- GeMo₂Rh₃ (R3̄m): ML-r²SCAN predicted bandgap 0.00 eV
- AsFeO₄ (Pnma): ML-r2SCAN+U (remark: without LO-TO splitting) top zone-centre optical mode 932 cm^-1
- GdO₄Pu (I4₁/amd): ML-HSE high-frequency dielectric constant ε∞ 5.61
- Lu₂MgO₄ (Fd3̄m): ML-HSE predicted bandgap 5.26 eV